Estimates for ideal, clean interfaces

Crystal; Functional; Remark; Work of separation [J/m²]
P-3m1 ZrS2(0001) on Pnma Cd2GeAs4(100); ML-r2SCAN+rVV10; -; 0.4
orthorhombic LaGaO3(001) on top of orthorhombic SrSnO3(001); ML-r2SCAN+rVV10; -; 3.04
CsCl-type VTc(110) on top of B1 MgO(100); ML-r2SCAN+rVV10; this method failed a lab check: work of separation; 1.04
L12 Ni3Si(110) on top of monoclinic TaS3(10-1); ML-r2SCAN+rVV10; -; 2.09
face-centered cubic Ag(110) on top of orthorhombic Sr2Sn(001); ML-r2SCAN+rVV10; this method failed a lab check: work of separation; 1.37
B2 NdCd(100) on top of hexagonal Zr(10-10); ML-r2SCAN+rVV10; -; 2.52
bcc Cs(110) on top of hexagonal MoP(10-11); ML-r2SCAN+rVV10; -; 1.06
Cd(0001) on In2O3(11−20) (corundum type); ML-r2SCAN+rVV10; this method failed a lab check: a work of adhesion's change between two substrates; 0.89
F-43m BeTe(110) on P4mm PbTiO3(210); ML-r2SCAN+rVV10; -; 0.76
CuAu(101) on VN(001) (rock salt structure); ML-r2SCAN+rVV10; this method has passed no lab check, and failed one on pairs that react; 1.54
cubic CoSi2(110) on top of orthorhombic BaAg2(112); ML-r2SCAN+rVV10; -; 2.05
Fm-3m ScAs(100) on P-3m1 TiTe2(0001); ML-r2SCAN+rVV10; -; 0.43